Machine-learning estimates, not calculations

According to estimated HSE06, P on O's site next to Y on In's site in bixbyite In2O3 (remark: shallow levels aren't counted) has a +3/+1 level, VBM-referenced of 1.78 eV.
At the estimated HSE06 level, a complex of the Be interstitial and Te occupying one O site at nearest-neighbour separation in C-type Y2O3 (remark: shallow levels aren't counted) shows a E(-1/-2) − E_VBM of 5.46 eV.
At the estimated HSE06 level, Sn on Hf's site next to Te on O's site in monoclinic HfO2 in P21/c (remark: shallow levels aren't counted) shows a +2/0 thermodynamic level (from VBM) of 1.89 eV.
According to ML-HSE06, substitutional Zn on the Al site immediately neighbouring Cd substituting for Al in sapphire (Al2O3) (remark: shallow levels aren't counted) has a E(0/-1) − E_VBM of 1.06 eV.
At the ML-predicted HSE06 level, interstitial C next to interstitial Fe in monoclinic ZrO2 (remark: shallow levels aren't counted) shows an energy of the +1/0 transition above the valence band top of 3.06 eV.
According to estimated HSE06, a Ga atom occupying a Si site paired with Y on the Si site in α-quartz SiO2 (remark: shallow levels aren't counted) has a transition level above valence band (+1/0) of 1.09 eV.
At the ML-estimated HSE06 level, Hf on the Ga sublattice as a nearest neighbour of Li occupying one Ga site in hexagonal GaN (remark: shallow levels aren't counted) shows a +1/0 charge-state transition energy above the VBM of 0.13 eV.
According to surrogate HSE06, the 1NN complex of Au on the Si sublattice with the Sn-on-Ge substitution in SiGe, ordered as zinc blende (the real alloy is random) (remark: shallow levels aren't counted) has a 0/-1 level, VBM-referenced of 0.38 eV.
At the ML-predicted HSE06 level, a complex of Cl in place of one O atom and a Be atom at an interstitial site in monoclinic Ga2O3 (remark: shallow levels aren't counted) shows a ε(+3/+1) referenced to the valence band edge of 3.67 eV.
According to surrogate HSE06, a complex of Zn at a site normally held by Ge and the Ge vacancy at nearest-neighbour separation in alpha-quartz GeO2 (remark: shallow levels aren't counted) has a -1/-2 level, VBM-referenced of 2.98 eV.
At the ML-estimated HSE06 level, the H interstitial as a nearest neighbour of Ba substituting for B in bulk hexagonal BN (remark: shallow levels aren't counted) shows a transition level above valence band (+2/+1) of 0.21 eV.
At the ML-HSE06 level, Te substituting for P beside P replacing an In atom in zinc-blende InP (remark: shallow levels aren't counted) shows a transition level above valence band (+3/+1) of 0.25 eV.